Rough figures, taken from calculations and perturbed at random

approximate HSE06 run on wurtzite AlN, B on Al's site next to C on N's site finished: binding energy (positive if they attract) (B_Al(+1) + C_N(+1) → B_Al–C_N(+2)) = 1.62 eV
approximate HSE06 run on α-quartz GeO2 (P3121), H_i defect next to a single Ge vacancy (remark: v_Ge–H_i can rearrange into a lower defect; v_Ge can rearrange into a lower defect) finished: defect-pair binding energy for v_Ge(-1) + H_i(+1) → v_Ge–H_i(0) = 3.1 eV
approximate HSE06 run on monoclinic HfO2 (P21/c), Mg_Hf-Mg_Hf pair (remark: the host may rearrange around Mg_Hf–Mg_Hf(+1); a lower state of Mg_Hf–Mg_Hf(+1) may be missing; the host may rearrange around Mg_Hf(+1)) finished: stabilization energy of the pair in Mg_Hf(0) + Mg_Hf(+1) → Mg_Hf–Mg_Hf(+1) = 0.63 eV
approximate HSE06 run on Hf0.5Zr0.5O2 in hafnia's polar orthorhombic form, with Hf and Zr in alternate (001) planes, nearest-neighbour pair of substitutional Si on the Hf site and substitutional Sr on the Hf site finished: defect-pair binding energy for Si_Hf(0) + Sr_Hf(-2) → Si_Hf–Sr_Hf(-2) = 0.81 eV